Surrogate-model predictions for possibly hypothetical materials (not first-principles results).

* CdSeTe (Te fraction 0.6875)–MgSeTe (Te fraction 0.75) heterointerface, strained to GaSb (001): ML-HSE06 + SOC (remark: this method failed a lab check) conduction-band offset (MgSe0.25Te0.75 minus CdSe0.3125Te0.6875) 1.12 eV
* GaAsSb (Sb fraction 0.625)–Zn0.375Cd0.25Mg0.375S0.125Se0.875 heterointerface, strained to GaSb (001): ML-HSE06 + SOC (remark: this method failed a lab check) conduction-band offset (Zn0.375Cd0.25Mg0.375S0.125Se0.875 minus GaAs0.375Sb0.625) 0.24 eV
* Al0.25Ga0.75As0.625P0.375–GaPSb (Sb fraction 0.25) heterointerface, strained to In0.5625Al0.4375P (001): ML-HSE06 + SOC (remark: this method failed a lab check) conduction-band offset (GaP0.75Sb0.25 minus Al0.25Ga0.75As0.625P0.375) -0.04 eV
* GaAsSb (Sb fraction 0.25)–InAlAs (In fraction 0.25) heterointerface, strained to InP (001): ML-HSE06 + SOC (remark: this method failed a lab check) conduction-band offset (In0.25Al0.75As minus GaAs0.75Sb0.25) 0.52 eV
* InAsSb (Sb fraction 0.1875)–In0.5Ga0.5As0.9375Sb0.0625 heterointerface, strained to InAs (110): ML-HSE06 + SOC (remark: this method failed a lab check) conduction-band offset (In0.5Ga0.5As0.9375Sb0.0625 minus InAs0.8125Sb0.1875) -0.14 eV
* GaAsP (P fraction 0.125)–AlAs heterointerface, strained to In0.125Ga0.875P (001): ML-HSE06 + SOC (remark: this method failed a lab check) conduction-band offset (AlAs minus GaAs0.875P0.125) -0.42 eV
* Zn0.4375Cd0.375Mg0.1875S0.1875Te0.8125–CdSSe (Se fraction 0.4375) heterointerface, strained to InP (001): ML-HSE06 + SOC (remark: this method failed a lab check) conduction-band offset (CdS0.5625Se0.4375 minus Zn0.4375Cd0.375Mg0.1875S0.1875Te0.8125) -0.94 eV
* Si0.875Ni0.125–SiGe (Ge fraction 0.78125) heterointerface, strained to Si0.9375Ge0.0625 (001): ML-HSE06 + SOC (remark: this method failed a lab check) conduction-band offset (Si0.21875Ge0.78125 minus Si0.875Ni0.125) 0.27 eV
* AlGaAs (Al fraction 0.125)–InGaP (In fraction 0.5625) heterointerface, strained to GaAs (001): ML-HSE06 + SOC (remark: this method failed a lab check) conduction-band offset (In0.5625Ga0.4375P minus Al0.125Ga0.875As) 0.03 eV
* GaAsP (P fraction 0.625)–InAlAs (In fraction 0.125) heterointerface, strained to AlAs0.75Sb0.25 (001): ML-HSE06 + SOC (remark: this method failed a lab check) conduction-band offset (In0.125Al0.875As minus GaAs0.375P0.625) 0.18 eV
* GaAsSb (Sb fraction 0.125)–Al0.75Ga0.25As0.5625Sb0.4375 heterointerface, strained to InP (001): ML-HSE06 + SOC (remark: this method failed a lab check) conduction-band offset (Al0.75Ga0.25As0.5625Sb0.4375 minus GaAs0.875Sb0.125) 0.74 eV
* GaAs0.75Sb0.25/In0.9375Al0.0625As on GaAs(110): ML-HSE06 + SOC (remark: this method failed a lab check) conduction-band offset (In0.9375Al0.0625As minus GaAs0.75Sb0.25) -0.52 eV